Crystal; Symmetry; System; Functional; Remark; Result
MgGa2Se4; R-3; interstitial H; an ML model of the study of a defect (r²SCAN, against HSE06's band edges); further charges may be stable; defect's formation energy in mid-gap, under the growth that favours it 1.28 eV
orthorhombic ordered Sn0.5Ge0.5O2; Cmmm, No. 65; aluminum-for-tin substitution (Al_Sn), in the growth environment that most promotes this defect; ML-r²SCAN with HSE06 band edges; further charges may be stable; formation energy with Fermi level in mid gap 0.95 eV
cubic Ba2ZnMoO6; Fm-3m, No. 225; chromium-for-molybdenum substitution (Cr_Mo), in the growth environment that most promotes this defect; ML-r²SCAN with HSE06 band edges; further charges may be stable; formation energy with Fermi level in mid gap 1.35 eV
CaGe4O9; C2; Li on Ca's site, in the growth that favours it most; ML-r²SCAN with HSE06 band edges; further charges may be stable; formation energy with Fermi level in mid gap 1.29 eV
Ti3GeO8; C222; N on O's site, in the growth that favours it most; ML-r²SCAN with HSE06 band edges; further charges may be stable; formation energy with Fermi level in mid gap 2.86 eV
smirnite (Bi2O2(TeO3)); -; nitrogen-for-oxygen substitution (N_O), in the growth environment that most promotes this defect; ML-r²SCAN+rVV10 with HSE06 band edges; further charges may be stable; formation energy with Fermi level in mid gap 3.09 eV
monoclinic GeNb2O6; C2/c, No. 15; tungsten-for-niobium substitution (W_Nb); an ML model of the study of a defect (r²SCAN, against HSE06's band edges); further charges may be stable; defect's formation energy in mid-gap, under the growth that favours it -0.68 eV
monoclinic SnInBr5; P2_1, No. 4; aluminum-for-tin substitution (Al_Sn); an ML model of the study of a defect (r²SCAN+rVV10, against HSE06's band edges); further charges may be stable; defect's formation energy in mid-gap, under the growth that favours it 1.20 eV
LaIrS3; Pnma; Ir vacancy, in the growth that favours it most; ML-r²SCAN+rVV10 with HSE06 band edges; further charges may be stable; formation energy with Fermi level in mid gap 1.36 eV
monoclinic SrBi2O4; C2/m, No. 12; bromine-for-oxygen substitution (Br_O), in the growth environment that most promotes this defect; ML-r²SCAN+rVV10 with HSE06 band edges; further charges may be stable; formation energy with Fermi level in mid gap 1.12 eV
ZnS; P3m1; Cl on S's site, in the growth that favours it most; ML-r²SCAN with HSE06 band edges; further charges may be stable; formation energy with Fermi level in mid gap 0.23 eV
monoclinic Sr2Mg3F10; C2/m, No. 12; strontium-on-magnesium antisite defect (Sr_Mg), in the growth environment that most promotes this defect; ML-r²SCAN with HSE06 band edges; further charges may be stable; formation energy with Fermi level in mid gap 1.35 eV
orthorhombic SrAlCd2CuS5; Immm, No. 71; copper vacancy (V_Cu), in the growth environment that most promotes this defect; ML-r²SCAN+rVV10 with HSE06 band edges; further charges may be stable; formation energy with Fermi level in mid gap 0.00 eV
orthorhombic Sn2GeO6; Pnma, No. 62; oxygen vacancy (V_O), in the growth environment that most promotes this defect; ML-r²SCAN+rVV10 with HSE06 band edges; further charges may be stable; formation energy with Fermi level in mid gap -0.36 eV
monoclinic Cu2CdGeTe3S; Cm, No. 8; selenium-for-tellurium substitution (Se_Te), in the growth environment that most promotes this defect; ML-r²SCAN+rVV10 with HSE06 band edges; further charges may be stable; formation energy with Fermi level in mid gap 0.07 eV
tetragonal CdZnGe2P4; I-4, No. 82; lithium-for-cadmium substitution (Li_Cd), in the growth environment that most promotes this defect; ML-r²SCAN with HSE06 band edges; further charges may be stable; formation energy with Fermi level in mid gap 0.20 eV
WSe2; P63/mmc; Ta on W's site; an ML model of the study of a defect (r²SCAN+rVV10, against HSE06's band edges); further charges may be stable; defect's formation energy in mid-gap, under the growth that favours it -0.46 eV
trigonal caesium bismuth bromide; -; hydrogen interstitial defect (H_i), in the growth environment that most promotes this defect; ML-r²SCAN+rVV10 with HSE06 band edges; further charges may be stable; formation energy with Fermi level in mid gap 1.69 eV
cubic BaTaF7; Pa-3, No. 205; sulfur-for-fluorine substitution (S_F), in the growth environment that most promotes this defect; ML-r²SCAN with HSE06 band edges; further charges may be stable; formation energy with Fermi level in mid gap 2.51 eV
SrIrTlH6; F-43m; Sr vacancy, in the growth that favours it most; ML-r²SCAN with HSE06 band edges; further charges may be stable; formation energy with Fermi level in mid gap 2.03 eV
rhombohedral Li2Ta4O11; R-3c, No. 167; lithium vacancy (V_Li), in the growth environment that most promotes this defect; ML-r²SCAN with HSE06 band edges; further charges may be stable; formation energy with Fermi level in mid gap 0.33 eV
monoclinic barium hafnium sulfide; C2/m, No. 12; barium self-interstitial (Ba_i), in the growth environment that most promotes this defect; ML-r²SCAN with HSE06 band edges; further charges may be stable; formation energy with Fermi level in mid gap 1.58 eV
cubic ruthenium tetraoxide; P-43n, No. 218; silver interstitial defect (Ag_i); an ML model of the study of a defect (r²SCAN+rVV10, against HSE06's band edges); further charges may be stable; defect's formation energy in mid-gap, under the growth that favours it 0.62 eV
monoclinic Ca9Zr13TiZnO38; C2, No. 5; holmium-for-calcium substitution (Ho_Ca), in the growth environment that most promotes this defect; ML-r²SCAN with HSE06 band edges; further charges may be stable; formation energy with Fermi level in mid gap -0.90 eV